Estimates from a network trained on simulations for materials that may not exist (not simulated directly):

Crystal & Space group & System & Method & Remark & Result \\
\hline
Ta2GaC(0001) [P63/mmc] deposited on SiC2N4(111) [Pn-3m] & - & - & ML-r²SCAN+rVV10 with HSE06 band edges & this method failed a lab check & Ec − EF at the interface 2.8 eV \\
CdHgS2 & Pna21, orthorhombic & Tm-for-Cd substitution & ML-r²SCAN+rVV10 with HSE06 band edges & further charges may be stable; 4f levels left out & charge-state transition level (0/1+) referenced to the VBM 1.3 eV \\
AlMnBa2O6 & P42/mmc, tetragonal & - & ML-r2SCAN & - & estimated bandgap 0.0 eV \\
PdTe2 on ZnS(001) & - & - & ML-r2SCAN & - & interfacial energy 0.9 J/m^2 \\